Estimated by a model fitted to DFT

## NbAs<sub>2</sub>(20-1) (C2/m)/SiO<sub>2</sub>(100) (P4<sub>1</sub>2<sub>1</sub>2) interface
surrogate r2SCAN+rVV10 results
remark: this method failed a lab check: work of separation
work of separation (WoS): 1.72 J/m2

## SnO(001) covered by Ir(001)
surrogate r2SCAN+rVV10 results
remark: this method failed a lab check: a work of adhesion's change between two substrates
interfacial cleavage energy: 2.39 J/m2

## RbAgO(110) (I4/mmm)/TaVO<sub>5</sub>(100) (Pnma) interface
surrogate r2SCAN+rVV10 results
work of separation (WoS): 0.43 J/m2

## Ag<sub>2</sub>GeS<sub>3</sub>(110) (Cmc2<sub>1</sub>)/NaBr(100) (Fm-3m) interface
surrogate r2SCAN+rVV10 results
work of separation (WoS): 0.21 J/m2

## ZrRu(110) (Pm-3m)/WSe<sub>2</sub>(0001) (P6<sub>3</sub>/mmc) interface
surrogate r2SCAN+rVV10 results
remark: this method failed a lab check: work of separation
work of separation (WoS): 1.22 J/m2

## B-terminated Ta<sub>2</sub>B(001) covered by In(101)
surrogate r2SCAN+rVV10 results
remark: this method has passed no lab check, and failed one on pairs that react
interfacial cleavage energy: 2.11 J/m2

## OsB<sub>2</sub>(110) covered by V(110)
surrogate r2SCAN+rVV10 results
remark: this method has passed no lab check, and failed one on pairs that react
interfacial cleavage energy: 5.41 J/m2

## LaMg<sub>3</sub>(100) (Fm-3m)/TiSi<sub>2</sub>(010) (Cmcm) interface
surrogate r2SCAN+rVV10 results
work of separation (WoS): 2.35 J/m2

## VSi<sub>2</sub>(0001) covered by Sr(001)
surrogate r2SCAN+rVV10 results
remark: this method has passed no lab check, and failed one on pairs that react
interfacial cleavage energy: 1.4 J/m2

## NiSi<sub>2</sub>(111) (Fm-3m)/CaCd<sub>2</sub>As<sub>2</sub>(0001) (P-3m1) interface
surrogate r2SCAN+rVV10 results
remark: this method failed a lab check: work of separation
work of separation (WoS): 1.02 J/m2

## Fm-3m Pt(110) on Cmcm ZrSi2(010)
surrogate r2SCAN+rVV10 results
work of separation (WoS): 5.06 J/m2

## Hf<sub>5</sub>Te<sub>4</sub>(100) (I4/m)/CuCl(110) (F-43m) interface
surrogate r2SCAN+rVV10 results
remark: this method failed a lab check: work of separation
work of separation (WoS): 1.08 J/m2